Estimates, from a fitted model

For each compound: ML-estimated bulk modulus [GPa]; ML-estimated room-temperature thermal conductivity [W/mK]; ML-estimated average atomic volume [Å³]
Tm2Cu3H12 is 67, 2.83, 8.18
C0.8Ti0.2 is 220, 64, 8.75
ReTe8F6 is 25.6, 1.02, 23.9
RbFe is 11.2, 7.9, 39.4
tricalcium dibismuthide is 38.3, 1.27, 32.7
Ti0.974Hf0.0031Zr0.0989Al0.924 is 109, 22.1, 16.75
tetragonal NdMnAsO0.93F0.07 [#129] is 75, 4.35, 18.41
Ca2H2BrF5 is 39.3, 1.56, 14.43
ZrGaS is 117, 16.2, 17.76
Ga2Te2S is 38.5, 1.76, 28.0
Au4SiC4 is 72, 8.1, 16.05
Rb4MnCu2Cl12 is 17.0, 0.68, 26.3
In2(FeSi)3 is 130, 4.89, 14.51
bismuth(III) nitride is 76, 9.3, 17.87
Sb2Pd3S8 is 24.0, 2.99, 21.7
CoMg(CO3)2 is 119, 5.3, 9.37